Learned estimates of DFT results for known or invented materials (not first-principles results).

Calculations on a tetragonal Ce1 Fe3 Ni1 O16 W3(110) slab (P4_122, #91) with ML-r2SCAN+U yield a VBM depth below vacuum of 5.8 eV.

With ML-r2SCAN, we obtain for the (100) surface of Si2AlSb (I-42d) a VBM depth below vacuum of 4.8 eV.

With ML-r2SCAN+rVV10, we obtain for Rb<sub>3</sub>AlSb<sub>2</sub>(010) (Ibam, no. 72) a VBM depth below vacuum of 2.1 eV.

Calculations on C<sub>4</sub>H<sub>6</sub>O<sub>2</sub>N<sub>2</sub>(011) (P2<sub>1</sub>/c, no. 14) with ML-r2SCAN+rVV10 yield a VBM depth below vacuum of 6.2 eV.